Learned estimates of DFT results for known or invented materials (not calculations).

crystal; theory; remark; n-type Schottky barrier height [eV]
P-3m1 CaI2 (0001) covered by Fm-3m HfC (100); ML-r²SCAN+rVV10 with HSE06 band edges; this method failed a lab check; 1.16
Pnma SnSe (100) covered by Fm-3m TiC (100); ML-r²SCAN+rVV10 with HSE06 band edges; this method failed a lab check; 0.68
Pbcn MgNb2O6 (100) covered by Fm-3m HoAs (100); ML-r²SCAN+rVV10 with HSE06 band edges; "this method failed a lab check; 4f levels left out"; 1.24
Pm-3m FeRh(100) on F-43m GaSb(100), fit 2; ML-r²SCAN+rVV10 with HSE06 band edges; this method failed a lab check; 0.57
R-3m RbLuO2 (10-14) covered by Im-3m Cr (111), coincidence cell 2; ML-r²SCAN+rVV10 with HSE06 band edges; this method failed a lab check; 1.07
I-43d Bi4Ge3O12 (110) covered by C2/m NbAs2 (001); ML-r²SCAN+rVV10 with HSE06 band edges; this method failed a lab check; 1.74
I-42d SiO2 (100) covered by P4/nmm CuMnAs (100); ML-r²SCAN+rVV10 with HSE06 band edges; this method failed a lab check; 3.23
Fm-3m Pt(111) on F-43m AlSb(110); ML-r²SCAN+rVV10 with HSE06 band edges; this method failed a lab check; 0.87
P-3m1 CaZn2P2 (0001) covered by I4/mmm Pt2Si (101); ML-r²SCAN+rVV10 with HSE06 band edges; this method failed a lab check; 1.04
R-3m TlBiS2 (10-14) covered by I4/mmm MoSi2 (001), coincidence cell 2; ML-r²SCAN+rVV10 with HSE06 band edges; this method failed a lab check; -0.35
I-42d AgGaS2 (101) covered by R-3m Bi3Se4 (0001); ML-r²SCAN+rVV10 with HSE06 band edges; this method failed a lab check; 1.13
Fd-3m Gd2Sn2O7 (110) covered by P6_3/mmc Dy (10-10); ML-r²SCAN+rVV10 with HSE06 band edges; "this method failed a lab check; 4f levels left out"; 0.68
P-42_1m BaTe3 (001) covered by I4/mcm Ta2B (001); ML-r²SCAN+rVV10 with HSE06 band edges; this method failed a lab check; 0.45
R-3m Al4C3 (0001) covered by Pnma NiSi (001); ML-r²SCAN+rVV10 with HSE06 band edges; this method failed a lab check; 0.71
P6_3mc GaN (11-20) covered by Pm-3m Cu3Au (110); ML-r²SCAN+rVV10 with HSE06 band edges; this method failed a lab check; 1.26
I4/mmm Ba2ZnN2 (110) covered by Pmmn RuB2 (100), coincidence cell 4; ML-r²SCAN+rVV10 with HSE06 band edges; this method failed a lab check; 0.00
Cc Cu2SiS3 (010) covered by P6/mmm NbAu2 (10-10); ML-r²SCAN+rVV10 with HSE06 band edges; this method failed a lab check; 1.44
Cccm SrGa2Te4 (010) covered by I4/mcm Zr2Si (101); ML-r²SCAN+rVV10 with HSE06 band edges; this method failed a lab check; -0.21
P63/mmc AuSn(10-10) on P42/ncm AuBr(001); ML-r²SCAN+rVV10 with HSE06 band edges; this method failed a lab check; 1.08
P-42_1m BaSe3 (101) covered by Fd-3m SrPd2 (100); ML-r²SCAN+rVV10 with HSE06 band edges; this method failed a lab check; 0.61
Pbam Pb3O4 (100) covered by P-6m2 TaN (10-10); ML-r²SCAN+rVV10 with HSE06 band edges; this method failed a lab check; -0.03
R-3c InF3 (0001) covered by Cmcm SrSn (010); ML-r²SCAN+rVV10 with HSE06 band edges; this method failed a lab check; 0.03
P2_1/m PbTi3O7 (001) covered by Fm-3m Co2MnSn (111); ML-r²SCAN+rVV10 with HSE06 band edges; this method failed a lab check; 0.73
F-43m InP (110) covered by Im-3m Fe (100); ML-r²SCAN+rVV10 with HSE06 band edges; this method failed a lab check; 0.41